Machine-learning estimates, not calculations

Ta₂C(10-10) [P-3m1]/GdNbO₄(110) [C2/c] by ML-estimated r2SCAN+rVV10 (remark: this method failed a lab check: work of separation) -> W_sep 2.23 J m⁻²